Estimates for ideal, clean interfaces

P63/mmc Hf2S(10-10) on P63/mmc C(0001) | estimated r2SCAN+rVV10 | work of separation (WoS) 0.34 J/m²
cubic YMg(100) grown on cubic YSb(100) | estimated r2SCAN+rVV10 | work of separation (WoS) 1.54 J/m²